# Machine-learning estimates for known or invented materials (not first-principles results)

- amorphous Sb27As12Se61: ML-r²SCAN+D3 (remark: a learned potential made the glass) formation energy -0.12 eV/atom
- glassy Ge₃₂Sb₆Si₆Se₄₆Te₁₀: ML-r²SCAN+D3 (remark: a learned potential made the glass) formation energy -0.14 eV/atom
- glassy Se₁₃Sb₆S₈₁: ML-r²SCAN+D3 (remark: a learned potential made the glass) formation energy 0.04 eV/atom
- amorphous Ti48Al40Y12 oxynitride with 20% N: ML-r2SCAN meta-GGA (remark: a learned potential made the glass) formation energy -2.69 eV/atom
- glassy As₂₅Ge₁₃S₅₂Te₁₀: ML-r²SCAN+D3 (remark: a learned potential made the glass) formation energy -0.11 eV/atom
- glassy 72.6SiO₂-27.4Y₂O₃ (mol%): ML-r2SCAN meta-GGA (remark: a learned potential made the glass) formation energy -3.30 eV/atom
- glassy 52.5SrO-35.8SiO₂-11.7La₂O₃ (mol%): ML-r2SCAN meta-GGA (remark: a learned potential made the glass) formation energy -3.28 eV/atom
- glassy 29.6Y₂O₃-46.5SiO₂-11.3Ta₂O₅-12.7SrO (mol%): ML-r2SCAN meta-GGA (remark: a learned potential made the glass) formation energy -3.36 eV/atom
- amorphous As91Sr9 oxide: ML-r2SCAN meta-GGA (remark: a learned potential made the glass) formation energy -1.88 eV/atom
- amorphous Al38Y29Sb23La10 oxide: ML-r2SCAN meta-GGA (remark: a learned potential made the glass) formation energy -3.04 eV/atom
- amorphous Ge47Ga13Si5S35: ML-r²SCAN+D3 (remark: a learned potential made the glass) formation energy -0.22 eV/atom
- glassy 73.4SiO₂-20.9Sc₂O₃-5.7Ta₂O₅ (mol%): ML-r2SCAN meta-GGA (remark: a learned potential made the glass) formation energy -3.14 eV/atom
- glassy Sc₂O₃: ML-r2SCAN meta-GGA (remark: a learned potential made the glass) formation energy -3.42 eV/atom
- glassy 79.1SiO₂-6.8Al₂O₃-6.2Y₂O₃-7.9TiO₂ (mol%): ML-r2SCAN meta-GGA (remark: a learned potential made the glass) formation energy -3.04 eV/atom
- glassy 33.8Y₂O₃-59.2SiO₂-7Al₂O₃ (mol%): ML-r2SCAN meta-GGA (remark: a learned potential made the glass) formation energy -3.39 eV/atom
- glassy As₆₆Te₃₄: ML-r²SCAN+D3 (remark: a learned potential made the glass) formation energy 0.12 eV/atom
- glassy Ge₄₈Si₇S₄₅: ML-r²SCAN+D3 (remark: a learned potential made the glass) formation energy -0.18 eV/atom
- amorphous Ge18Te82: ML-r²SCAN+D3 (remark: a learned potential made the glass) formation energy 0.09 eV/atom
- amorphous Ga7Si13Se80: ML-r²SCAN+D3 (remark: a learned potential made the glass) formation energy -0.20 eV/atom
- glassy Ge₁₅Se₆₃S₂₂: ML-r²SCAN+D3 (remark: a learned potential made the glass) formation energy -0.05 eV/atom
- glassy Si₀.₇₈Ta₀.₂₂O₁.₀₅₅N₀.₇₀₃: ML-r2SCAN meta-GGA (remark: a learned potential made the glass) formation energy -2.06 eV/atom
- glassy Si₀.₅₉Al₀.₂₇La₀.₁₄O₁.₃₀₅N₀.₃₂₆: ML-r2SCAN meta-GGA (remark: a learned potential made the glass) formation energy -2.67 eV/atom
- glassy Te₁₄Sb₄S₈₂: ML-r²SCAN+D3 (remark: a learned potential made the glass) formation energy 0.06 eV/atom
- glassy 35.2Al₂O₃-59.2GeO₂-5.6Y₂O₃ (mol%): ML-r2SCAN meta-GGA (remark: a learned potential made the glass) formation energy -2.72 eV/atom
- glassy 81SrO-19Ga₂O₃ (mol%): ML-r2SCAN meta-GGA (remark: a learned potential made the glass) formation energy -2.74 eV/atom
- amorphous Y36Sc34Si30 oxide: ML-r2SCAN meta-GGA (remark: a learned potential made the glass) formation energy -3.47 eV/atom
- glassy Sb₄₂S₉Si₅Se₄₄: ML-r²SCAN+D3 (remark: a learned potential made the glass) formation energy -0.18 eV/atom
- glassy 55.8Al₂O₃-21.2Sc₂O₃-23SiO₂ (mol%): ML-r2SCAN meta-GGA (remark: a learned potential made the glass) formation energy -3.23 eV/atom
- glassy Ge₁₅Sb₁₉Se₄₉S₁₇: ML-r²SCAN+D3 (remark: a learned potential made the glass) formation energy -0.19 eV/atom
- glassy Si₆₆Ga₃₄: ML-r²SCAN+D3 (remark: a learned potential made the glass) formation energy -0.49 eV/atom
- amorphous Ti35As34La31 oxide: ML-r2SCAN meta-GGA (remark: a learned potential made the glass) formation energy -2.88 eV/atom
- glassy Si₀.₆₇Mg₀.₂Y₀.₁₃O₁.₁₁₆N₀.₄₁₃: ML-r2SCAN meta-GGA (remark: a learned potential made the glass) formation energy -2.48 eV/atom